Rough figures, taken from calculations and perturbed at random

With approximate hybrid DFT (HSE06), we obtain for a nearest-neighbor C_{N}–Li_{Ga} pair in wurtzite gallium nitride (P63mc, No. 186) (remark: C_N–Li_Ga can rearrange into a lower defect) an E(+/2−) - E_VBM of 1.37 eV.
With approximate hybrid DFT (HSE06), we obtain for a nearest-neighbor Sr_{Hf}–Sr_{Hf} pair in HZO (HfZrO4) (Pc, No. 7) (alloy with ordered site occupancy) (remark: the host may rearrange around Sr_Hf–Sr_Hf(+1); a lower state of Sr_Hf–Sr_Hf(+1) may be missing; the host may rearrange around Sr_Hf–Sr_Hf(0)) an E(+/0) - E_VBM of 0.76 eV.